ML estimates (not first-principles results)

We ran ML-DFT-r2SCAN on aluminum containing dissolved iodine at 550 kelvin and found that its Gibbs energy of GB segregation is -1.8 eV.
We ran ML-DFT-r2SCAN on Ir in Ni at 500 K and found that its Gibbs energy of GB segregation is -0.2 eV.
We ran ML-DFT-r2SCAN on nickel containing dissolved titanium at 650 kelvin and found that its Gibbs energy of GB segregation is -0.4 eV.
When gold containing dissolved aluminum at 600 kelvin is calculated with ML-DFT-r2SCAN, the Gibbs energy of GB segregation is -0.3 eV.
We ran ML-DFT-r2SCAN on aluminum containing dissolved ruthenium at 650 kelvin and found that its Gibbs energy of GB segregation is -0.5 eV.
When Ta in Al at 500 K is calculated with ML-DFT-r2SCAN, the Gibbs energy of GB segregation is -0.3 eV.
When B in Au at 600 K is calculated with ML-DFT-r2SCAN, the Gibbs energy of GB segregation is -0.2 eV.
When Te in Ru at 550 K is calculated with ML-DFT-r2SCAN, the Gibbs energy of GB segregation is -1.0 eV.
When aluminum containing dissolved tungsten at 800 kelvin is calculated with ML-DFT-r2SCAN, the Gibbs energy of GB segregation is -0.3 eV.
When tungsten containing dissolved tin at 800 kelvin is calculated with ML-DFT-r2SCAN, the Gibbs energy of GB segregation is -1.5 eV.
When Te in Cu at 400 K is calculated with ML-DFT-r2SCAN, the Gibbs energy of GB segregation is -1.0 eV.
We ran ML-DFT-r2SCAN on aluminum containing dissolved ruthenium at 800 kelvin and found that its Gibbs energy of GB segregation is -0.5 eV.